Estimated by a model fitted to DFT

SiGe, ordered as zinc blende (the real alloy is random), 1NN complex of Co at an interstitial site with a vacancy left by a missing Si atom / surrogate HSE06 / binding energy when E_F lies at the valence band's top: 0.72 eV
BN (F-43m), F_i defect and Be substituting for B on neighbouring sites / estimated HSE06 (remark: shallow levels aren't counted) / location of ε(-1/-2) above the valence band edge: 2.47 eV
rutile GeO$_2$, interstitial vanadium diffusion, q=+5 / surrogate DFT-r2SCAN / migration barrier: 0.94 eV
beta-Ga2O3 (C2/m), one Cl atom in an interstitial position adjacent to Sb at a site normally held by Ga / estimated HSE06 (remark: shallow levels aren't counted) / location of ε(+3/+2) above the valence band edge: 2 eV
diamond-cubic germanium (Fd-3m, no. 227), vanadium interstitial next to a substitutional Bi impurity / surrogate DFT-HSE06 (remark: shallow levels aren't counted) / transition level above valence band (+2/+1): 0.35 eV
monoclinic ZrO2, F_O-Zn_Zr pair / ML-estimated HSE06 / binding energy (attraction positive) for F_O(+1) + Zn_Zr(0) → F_O–Zn_Zr(+1): 0.45 eV
2H-MoS2 (P63/mmc), first-neighbour pair formed by the V_Mo defect and the N_S substitutional defect / estimated HSE06 / binding energy when E_F lies at the valence band's top: 0.45 eV
α-Al2O3 (R-3c), Sc_Al-Se_O pair / estimated HSE06 / binding energy of the -2 complex: 0.9 eV
zircon, ZrSiO4, S_int with charge -2 / estimated r2SCAN / hopping barrier for long-range diffusion: 0.38 eV
Si2N2O (Cmc21), interstitially diffusing Ru [+1], orthorhombic / estimated HSE06 / migration barrier: 0.65 eV
ZrN, Mg_N–V_N complex, rock-salt / ML-estimated r2SCAN / rate-limiting migration barrier: 3.78 eV
HfZrO4 (Pc), first-neighbour pair formed by In substituting for Zr and a vacancy on the Hf sublattice, an ordered alloy / ML-estimated HSE06 (remark: shallow levels aren't counted) / transition level above valence band (-1/-2): 1.86 eV